Learned estimates of DFT results for real and hypothetical materials

* tetragonal Cr2Ni9Sn [P4/mmm]: ML-DFT (r2SCAN) cohesive energy 4.4 eV per atom
* tetragonal MgRh2Sn [P4/mmm]: ML-DFT (r2SCAN) cohesive energy 4.6 eV per atom